| Formula | Space group | Functional | Result |
|---|---|---|---|
| francium lead titanium sulfide Fr₂PbTiS₄ | C2/c, no. 15 | ML-r²SCAN+rVV10 | hole mass 2.2 m_e |
| OH₇CuN₉ | C2/c, no. 15 | ML-r²SCAN+rVV10 | hole mass 10 m_e |
| TlAuS₂Cl₃ | P1, no. 1 | ML-r²SCAN+rVV10 | hole mass 2.1 m_e |
| KScAs2O7 | C2 | ML-r2SCAN meta-GGA | hole mass 4 m_e |
| Cs₂PtBr₂Cl₄ | I4/mmm, no. 139 | ML-r²SCAN+rVV10 | hole mass 2.4 m_e |
| zirconium tin selenide ZrSn₂Se₆ | C2/m, no. 12 | ML-r²SCAN+rVV10 | hole mass 0.6 m_e |
| NiPt(NH₃)₄(C₂O₄)₂·4H₂O | Immm, no. 71 | ML-r²SCAN+rVV10 | hole mass 7 m_e |
| K₂OsCOCl₅ | Pnma, no. 62 | ML-r²SCAN+rVV10 | hole mass 7 m_e |
| C8H11NO2S | I222 | ML-r2SCAN meta-GGA | hole mass 8 m_e |
| Ca₄AsPO | I4mm, no. 107 | ML-r2SCAN meta-GGA | hole mass 0.6 m_e |
| Cr(Ge2O5)(GeO4) | Cc | ML-r2SCAN meta-GGA | hole mass 7 m_e |
| Ag₂SbXeF₁₁ | C2/c, no. 15 | ML-r²SCAN+rVV10 | hole mass 3 m_e |
| Mg(BF₄)F | Amm2, no. 38 | ML-r2SCAN meta-GGA | hole mass 8 m_e |
| BaGeTe₂ | C2/c, no. 15 | ML-r²SCAN+rVV10 | hole mass 1.4 m_e |
| scheelite-type lanthanum arsenate | - | ML-r2SCAN meta-GGA | hole mass 5 m_e |
| cubic calcium nitride | - | ML-r2SCAN meta-GGA | hole mass 7 m_e |
| potassium rubidium tin oxide KRbSnO₃ | P2₁/m, no. 11 | ML-r2SCAN meta-GGA | hole mass 6 m_e |
| SiSb₂ | Pbam, no. 55 | ML-HSE06 with spin-orbit coupling where it matters, averaged at 300 K, over all directions | mean hole mass in HSE06 0.4 mₑ |
| RbCd(PO₂)₃ | R3, no. 146 | ML-r2SCAN meta-GGA | hole mass 1.7 m_e |
| Ca6Zn2Cr4Mo4O21 | P-1 | ML-r²SCAN+U | hole mass 6 m_e |
| S₃H₁₁BrFOP | P1̄, no. 2 | ML-r²SCAN+rVV10 | hole mass 9 m_e |
| Sr₃Ca₂(PO₄)₃F | P1, no. 1 | ML-r2SCAN meta-GGA | hole mass 15 m_e |
| magnesium selenite | P2₁/c, no. 14 | ML-r2SCAN meta-GGA | hole mass 4 m_e |
| Ba3BPS7 | P-1 | ML-r²SCAN+rVV10 | hole mass 2.3 m_e |
| SnCaNF | P4̄2m, no. 111 | ML-r2SCAN meta-GGA | hole mass 0.8 m_e |
| GaRh3O6 | R3 | ML-r2SCAN meta-GGA | hole mass 4 m_e |
| magnesium mercury telluride Mg₂HgTe₃ | Cmc2₁, no. 36 | an ML model of a calculation of effective masses (r²SCAN on HSE06's structure, without spin-orbit coupling) | mean hole mass 0.9 mₑ |
| ThHf8Se18 | R32 | ML-r2SCAN meta-GGA | hole mass 0.7 m_e |
| Tl₂Si₂Se₅ | Cmcm, no. 63 | ML-r2SCAN meta-GGA | hole mass 1.1 m_e |
| rubidium beryllium iodide Rb₂BeI₄ | P2₁/m, no. 11 | ML-r²SCAN+rVV10 | hole mass 1.4 m_e |
| Ag₂TeO₂S | Cmcm, no. 63 | ML-r2SCAN meta-GGA | hole mass 1.3 m_e |
| C10H13NO2S | P-1 | ML-r²SCAN+rVV10 | hole mass 9 m_e |